Compound	Space group	System	Theory	Remark	Result
Cu2ZnSnTeSe3	Cm, no. 8	point defect Li_Zn, under the most favorable growth conditions for the defect	ML-r2SCAN+rVV10 with HSE06 band edges	further charges may be stable	ΔHf (EF = E_VBM + Eg/2) 0.20 eV
LiTaO3	R3c	neutral Ta vacancy, Ta-rich	ML-r²SCAN	-	formation energy 15.57 eV
Hf10Cu2Pd3Se20	P21/m, no. 11	(131) facet	ML-r2SCAN+rVV10	-	surface formation energy 0.65 J/m²
amorphous Si13.9Y13.5Al12.3O48.3N12.1	-	-	an ML model of a learned potential	-	mass density 3.72 g/cm³
Zr2N2Te	P-3m1, no. 164	-	ML-r2SCAN+rVV10	-	modulus of elasticity in shear 74 GPa
TiNb3Ge2C2	P3m1, no. 156	(11-20) facet	ML-RPBE	-	O adsorption energy (RPBE) -1.58 eV
amorphous germanium-silicon-arsenic-selenium (37 at.% Ge, 7 at.% Si, 17 at.% As and 39 at.% Se)	-	-	ML-r2SCAN+D3	a learned potential made the glass	formation energy per atom (ΔEf) -0.08 eV atom⁻¹
Cs3FeS3	P21/m, no. 11	(11-1) facet	ML-r2SCAN+rVV10	-	ionization potential (IP) 3.07 eV
Os2ScIn	Fm-3m	(100) surface	ML-r²SCAN	-	workfunction 3.84 eV
Im-3m Ta (110) on I4/mmm Ca4Bi2O (001)	-	-	ML-r2SCAN+rVV10	this method failed a lab check	ideal work of separation (W_sep) 1.51 J/m²
R-3m As (0001) on Fm-3m La (100)	-	-	ML-r2SCAN+rVV10	this method failed a lab check	ideal work of separation (W_sep) 2.20 J/m²
Rb2AgPdF6	I4/mmm	-	ML-r²SCAN	-	conduction-band effective mass 1.09 mₑ
amorphous SiO2/HfO2 interface modified by an oxide layer of 50 at.% Ho and 50 at.% In on a cation basis	-	-	ML-r²SCAN	a learned potential made the glass; this method failed a lab check; the HfO2 is largely crystalline	Vth change -0.225 V
film of Au (001) on B-type pentoxide-structured Nb2O5 (100)	-	-	ML-r2SCAN+rVV10 with HSE06 band edges	-	ΦBn 0.42 eV
In0.625Al0.1875Ga0.1875As/InAs interface (substrate: In0.75Ga0.25P(001))	-	-	ML-HSE06 + SOC	this method failed a lab check	valence band discontinuity ΔEv (positive if higher in the first layer) -0.22 eV
film of Pnma Co2Si (101) on I41/amd HfSiO4 (100)	-	-	ML-r2SCAN+rVV10 with HSE06 band edges	this method failed a lab check	ΦBn 2.74 eV